Source of all values: a machine-learned model estimating the named method's output, not calculations or measurements. Some random noise has been added.

For substitutional Nb on the Ge site immediately neighbouring Cr at an interstitial site in SiGe, ordered as zinc blende (the real alloy is random) (remark: all defects neutral), the pair binding energy at the estimated HSE06 level of theory is 2.3 eV.
For SiGe with Ru substituting for Si sitting right next to As substituting for Si, we find the estimated HSE06 binding energy (neutral pair relative to its separate neutral parts, positive if bound) to be 1.36 eV.
When a vacant site bordered by three Ga and one Zn in substitutional positions in Ge (Fd-3m) is treated with estimated HSE06, the total complex binding energy (summed formation energies of the neutral constituents minus that of the neutral cluster) is about 2.64 eV.
According to estimated HSE06, the total binding energy (fully separated minus clustered, neutral charge states throughout) for the vacancy-centred Sn2Si2V cluster in Ge (Fd-3m) equals 1.24 eV.
Estimated HSE06 puts the binding energy for the 1NN complex of the Zr_Ge substitutional defect with In occupying one Si site in SiGe (remark: all defects neutral) at -0.19 eV.
Estimated HSE06 predicts the pairing energy (isolated neutral defects minus neutral pair, positive if bound) for a single W atom replacing Ge and the O_Si substitutional defect side by side in SiGe, ordered as zinc blende (the real alloy is random) to be about 3.24 eV.
